These calculated values have been blurred a little, so none is exact.

Within approximate HSE06, the E_m along [0 0 1] for In diffusing interstitially in HfO2 (Pca21, no. 29, polar orthorhombic, charge state +1) comes to 1.8 eV.
Result for vacancy-assisted diffusion of substitutional W on Ag sites in Ag (Fm-3m, no. 225, fcc) (remark: The lowest form has the vacancy as far from the guest as the definition allows, so they may repel, and be kept together only by the definition), approximate r2SCAN level, solute–vacancy binding energy E_b (E_b > 0 for attraction): about 0.01 eV.
The ΔE (interstitial in Si bulk minus main interface site) for H as an interstitial at the interface of Ge on Si(001) (1.69×10¹⁴ per cm²), according to approximate HSE06, is 0.11 eV.
Approximate HSE06 | Ge on (111) Si with Bi substitution for either Ge or Si at the interface (1.95×10¹⁴ per cm²) | relative energy when substituting for Ge in the bulk-like region of Ge (main interface site = 0) | about 0.21 eV
Evaluating the acceptor level (0/-1) above E_v for Ag at a substitutional site in diamond cubic Si with approximate r2SCAN gives 0.94 eV.
The double acceptor level (-1/-2) above E_v that approximate PBE0 assigns to the complex formed by N incorporated on the O sublattice and La incorporated on the Hf sublattice in hafnon (HfSiO4) is 3.4 eV.
Based on approximate r²SCAN (Ansatz, on a learned potential's structure, coarse mesh), the GB segregation energy E_seg per defect for a (10-12) ruthenium grain boundary (form 2) containing carbon impurities in interstitial position 3 and on the spacious lattice site is estimated at -0.29 eV.
Approximate HSE06 | N on O's site next to a vacancy of O in α-quartz SiO2 (P3221) (remark: N_O–v_O(0) has rearranged away from the named sites) | acceptor level (0/-1) above E_v | about 5.3 eV
[approximate HSE06] The association energy (> 0 is attractive) for neutral defects for the complex formed by interstitial H and N incorporated on the O sublattice in wurtzite ZnO (P63mc, no. 186) is 2.9 eV.
